Rough figures, taken from calculations and perturbed at random

Crystal & Space group & Case & Method & Remark & Result \\
\hline
Sc2O3 & - & +1 state of Cl in interstitial configuration, bixbyite & approximate r2SCAN & - & long-range migration barrier (in all three dimensions) 1.6 eV \\
GeO2 & P42/mnm & Au atom at an interstitial site [+1], rutile & approximate r2SCAN & - & rate-limiting migration barrier (along [0 0 1]) 0.1 eV \\
fcc Au & - & Mn on the Au site paired with a Au vacancy & approximate r2SCAN & - & migration barrier (in all three dimensions) 0.47 eV \\
LiTaO3 & R3c & interstitially diffusing Br in charge state -1, rhombohedral & approximate r2SCAN & In r2SCAN another form that isn't compact lies up to 0.5 eV below the one that the barrier counts from; The lowest form's or the saddle's largest moves, in the smaller cell and then in HSE06, add up to over 0.8 Å, so HSE06's value is less sure & kinetic barrier to long-range diffusion (in all three dimensions) 1.13 eV \\
orthorhombic NiSi & - & He(i) & approximate r2SCAN & - & hopping barrier for long-range diffusion (along [0 1 0]) 0.82 eV \\
diamond & - & diffusing Pt interstitials, q = 0 & approximate r2SCAN & - & long-range migration barrier (in all three dimensions) 4.4 eV \\
hexagonal La2O3 & - & F on O moving with a neighbouring V_O, q = +1 & approximate r2SCAN & At the highest saddle the closed shell isn't the lowest electronic state; In r2SCAN a state with 2 unpaired electrons is lower at the lowest form or the saddle, and no path was calculated in it & kinetic barrier to long-range diffusion (within the (0 0 1) plane) 1.39 eV \\
bulk 2H-WSe2 & - & Ru interstitial carrying total charge 0, unpaired electrons: 2 & approximate HSE06 & - & diffusion barrier (within the (0 0 1) plane) 0.89 eV \\
ZrO2 & P42/nmc & vacancy-mediated lanthanum diffusion, tetragonal, on Zr's site, paired with a vacancy of Zr, charge -5 & approximate r2SCAN & r2SCAN's barrier changed by -3.96 eV from the smaller supercell to the larger, so it may not be converged in the cell's size; With this defect the whole of the smaller supercell can distort from the tetragonal structure, and fall in r2SCAN by 1.0 eV; The lowest form's or the saddle's largest moves, in the smaller cell and then in HSE06, add up to over 0.8 Å, so HSE06's value is less sure & migration enthalpy (in all three dimensions) 2.98 eV \\
In2O3 & Ia-3 & Si_i with charge +4, bixbyite & approximate r2SCAN & - & migration barrier (in all three dimensions) 2.26 eV \\
GaN & P63mc & interstitial Hf with charge +2, wurtzite & approximate r2SCAN & In r2SCAN a form with the displaced host atom further from the guest, or the host further rearranged, lies up to 0.1 eV below the lowest compact form & energy barrier for diffusion (excluding formation) (within the (0 0 1) plane) 1.93 eV \\
orthorhombic Si2N2O & - & Al_i with charge +1 & approximate r2SCAN & - & migration barrier (along [0 0 1]) 0.85 eV \\
zinc-blende ZnSe & - & interstitial Cu atom [+1] & approximate r2SCAN & - & migration barrier (in all three dimensions) 0.54 eV \\
wurtzite ZnO & - & +2 state of Ni atom at an interstitial site, unpaired electrons: 2 & approximate HSE06 & - & rate-limiting migration barrier (within the (0 0 1) plane) 1.2 eV \\
Ge & Fd-3m & N substituting Ge and migrating via a Ge vacancy [-2], diamond-cubic, unpaired electrons: 1 & approximate HSE06 & The search reached its limit of time before it had tried every likely hop, so a lower path is likelier than usual; r2SCAN's barrier changed by +0.30 eV from the smaller supercell to the larger, so it may not be converged in the cell's size; At the lowest form or the saddle a carrier is only weakly bound, and spreads over much of the supercell & activation energy for migration (in all three dimensions) 2.38 eV \\
Al2O3 & C2/m & chlorine hopping via vacancies, θ-phase, on O's site, paired with a vacancy of O, charge +3 & approximate r2SCAN & - & energy barrier for diffusion (excluding formation) (along [0 1 0]) 2.07 eV \\